Please note that all values here are machine-learned estimates of the indicated method's results, not actual calculations or measurements. Some random noise has been added.

Applied to the defect in diamond cubic Si (Fd-3m) made by adding the Hf interstitial to a vacant site bordered by three Zn in substitutional positions, ML-HSE06 hybrid DFT gives the attachment energy (one extra neutral interstitial joining a neutral cluster, positive if bound) as about 2.1 eV.
If ML-HSE06 hybrid DFT is used for the P-Sc pair (P$_{\mathrm{Ge}}$–Sc$_{\mathrm{Si}}$) in zinc-blende Si$_{0.5}$Ge$_{0.5}$ (F-43m, No. 216, ordered arrangement of the alloy atoms), the resulting complex binding energy for neutral pair from neutral constituents (> 0 is attractive) is about 2.1 eV.
We report the ML-HSE06 hybrid DFT complex binding energy (positive if bound) for neutral defects for a Be–Pd defect pair (Be<sub>Ge</sub>–Pd<sub>i</sub>) in zinc blende SiGe (an ordered alloy) as about 1.87 eV.
The ML-HSE06 hybrid DFT result for the attachment energy (one extra neutral interstitial joining a neutral cluster, positive if bound) of an interstitial Na atom attached to the vacancy-centred Se3V cluster in diamond cubic elemental silicon (Fd-3m) is 2.38 eV.
Result for the V_Ge-Ba_Ge complex in Ge, ML-HSE06 hybrid DFT level, binding energy (positive if they attract) (between neutral defects): 2.7 eV.
Evaluating the capture energy (drop in energy on adding one neutral interstitial to the neutral cluster) for a single Zr interstitial held at a dopant-vacancy complex of composition Be4V in diamond cubic Si (Fd-3m) with ML-HSE06 hybrid DFT gives about 2.2 eV.
Based on ML-HSE06 hybrid DFT, the complex binding energy for neutral defects (positive means attraction) for As on Ge's site next to Hf on Ge's site in zinc-blende SiGe (F-43m, an ordered alloy) is estimated at about 0.71 eV.
